Machine-learning estimates, not calculations

niobium(110) deposited on CrB-type niobium monoboride (010) was studied in ML-estimated r2SCAN+rVV10 (remark: this method has passed no lab check, and failed one on pairs that react), where its ideal work of separation (W_sep) equals 4.4 J/m^2. Within ML-estimated r2SCAN+rVV10, Pm-3m LaCd(110) on Cmcm ScSi(010) is found to have a separation work of 1.7 J/m^2. Fd-3m LaMg2(111) on P63/mmc MnBi(10-10) was studied in ML-estimated r2SCAN+rVV10, where its separation work equals 1.6 J/m^2. Within ML-estimated r2SCAN+rVV10, Al₃Sc(111) deposited on CrB-type niobium monoboride (111) (remark: this method has passed no lab check, and failed one on pairs that react) is found to have an ideal work of separation (W_sep) of 3.3 J/m^2.